Estimates, from a fitted model

For each compound: ML-estimated highest phonon frequency [cm^-1]; ML-estimated thermal conductivity [W/(m K)]; ML-estimated bulk modulus [GPa]; ML-estimated melting point T_m [K]
Ge₄S₅: 377 1.88 22 775
Li₂PtCl₄: 397 1.21 20 705
SrAg₂Te₂: 142 0.62 42 1278
Cs₃V₂Te₉: 303 0.55 14 838
NiGe₄O₉: 896 6.2 170 1572
CsKPtC2: 1813 2.21 35 1157
Cs₂IrGe₃O₉: 896 1.80 65 1341
Cu₃VS₂Te₂: 418 2.44 41 1183
BeB₂F₈: 1262 3.25 11 352
Na₅Fe₁.₂Ga₁.₈F₁₄: 603 2.38 55 947
BaNaBeZn₂P₃: 497 2.08 52 1446
NaVOF₄: 976 1.59 22 602
Sc₄OsBr₄: 304 1.43 39 1381
Nd₂Bi₅: 119 11.7 55 1171
Al0.4Tl0.6F3: 618 2.72 28 912
ErSeBr: 213 2.49 26 1541
Sc₅Sn₃N: 465 7.6 90 1869
TiFeBi0.89Nd0.11PbO6: 708 1.65 100 1316
SrZr₄(VO₄)₆: 1005 3.16 56 1627
Mn₃RuSe₅: 254 1.73 54 1253
Ni₁.₇Pr₁.₃O₄: 604 3.48 160 1856
Pr₂MnCoO₆: 627 2.59 160 1873
SrVSO₅F: 1260 1.65 70 1196
CaIr₀.₁Pt₀.₉O₃: 661 6.2 170 1696
GaSe2O3: 754 2.52 32 818
K₀.₉₅Ni₁.₉Mn₀.₁Se₂: 273 2.30 37 1141
Cs3MnH5: 1081 1.45 11 696
TlV₃O₉: 1005 1.93 46 932
SrSe2: 239 1.75 47 1363
VFeBi₀.₉Nd₀.₁PbO₆: 777 1.53 74 1249
Zn₄N₆O₁₉: 1533 1.85 30 581
KRuC₂: 1712 8.9 44 1271